F-43m InAs(110) on Fm-3m Tl2PtCl6(100) was studied in ML-r2SCAN+rVV10 (remark: this method failed a lab check), where its work per unit area to separate the interface into two free surfaces equals 0.22 J/m2. The (001) surface of NbCl4 in C2/m (from the bulk band edges) was studied in ML-r2SCAN+rVV10, where its ionisation energy equals 6.65 eV. A native O interstitial in monoclinic PbZr2O6 in C2/m was studied in ML-DFT-HSE06 (remark: further charges may be stable), where its ε(0/+1) − Ev equals 1.32 eV. Cr on As's site in PtAs2 in Pa-3 was studied in ML-DFT-HSE06 (remark: further charges may be stable), where its ε(0/+1) − Ev equals 0.01 eV. a CdTe0.75Se0.25/In0.625Al0.0625Ga0.3125As heterostructure, pseudomorphic on CdTe(001) was studied in ML-HSE06 + SOC (remark: this method failed a lab check), where its valence band discontinuity ΔEv (positive if higher in CdSe0.25Te0.75) equals -0.50 eV. cubic Sm2SiO4S in F-43m was studied in ML-DFT-r2SCAN, where its K0 equals 136 GPa. Within ML-DFT-r2SCAN, ScTiAu in P4/nmm is found to have an intraband plasma frequency of 3.06 eV. Within ML-r2SCAN+rVV10, a pair of Ge_Ag and Ag_Ge antisite defects in cubic Ag3Sn3Ge2P6 in I-43m (charge: 0) is found to have a defect formation energy E_form of a closely spaced antisite pair of 1.16 eV. Within ML-DFT-r2SCAN, triclinic MoNSeO7 in P-1 is found to have an effective mass of electrons of 8.9 mₑ. The (111) surface of OsAs2Se in P21/c was studied in ML-DFT-r2SCAN, where its ionisation energy equals 5.00 eV. monoclinic Na2PuSnSe4 in P2/m was studied in ML-DFT-HSE06, where its predicted bandgap energy equals 0.00 eV. monoclinic Rb3K2InBr6 in C2/m was studied in ML-r2SCAN+rVV10, where its effective mass of electrons equals 0.75 mₑ. Within ML-r2SCAN+D3, non-crystalline As79Ge11Si10 (remark: a learned potential made the glass) is found to have an energy of formation per atom of -0.07 eV per atom. Within ML-DFT-r2SCAN, rhombohedral NiCuGa in R-3 is found to have an intraband plasma frequency of 5.14 eV. Substitutional Si on the S site in orthorhombic NdPS in Pnma was studied in ML-DFT-HSE06 (remark: further charges may be stable; 4f levels left out), where its acceptor ionization energy (-1/0) equals 0.71 eV. monoclinic BaLa3As3S in P2/m was studied in ML-DFT-HSE06, where its ε∞ equals 10.0. A (2-30) slab of triclinic SrCa3ZnSeS4 in P-1 was studied in ML-r2SCAN+rVV10, where its ionisation energy equals 5.08 eV. A Nb-on-Li antisite in cubic Li3NbTe4 in P-43m was studied in ML-DFT-HSE06 (remark: further charges may be stable), where its ε(0/+1) − Ev equals 1.06 eV. Within an ML model of the study of adsorption in HSE06+D4 (starting from r2SCAN's structures), a (111) slab of Ni (nickel) is found to have an adsorption energy ΔE_S calculated with HSE06+D4 of -2.03 eV. monolayer BiOBr on As(0001) was studied in ML-r2SCAN+rVV10 with HSE06 band edges (remark: this method failed a lab check), where its Schottky barrier Φn equals -0.14 eV. Within ML-r2SCAN+rVV10, a (101) slab of tetragonal Ba9TiO11 in P4 is found to have a surface energy γ of 0.67 J/m2. hexagonal SrTcH9 in P6_3/mmc (at 300 K) was studied in ML-DFT-r2SCAN, where its lattice contribution to thermal conductivity in the isotopically pure limit equals 2.66 W m⁻¹ K⁻¹. the cubic KBr(110)/bcc W(100) interface, fit 3 was studied in ML-r2SCAN+rVV10 (remark: this method failed a lab check), where its work per unit area to separate the interface into two free surfaces equals 0.75 J/m2. amorphous Ge9As10Se34Te47 was studied in ML-r2SCAN+rVV10 (remark: a learned potential made the glass), where its ΔE_form equals 0.03 eV per atom.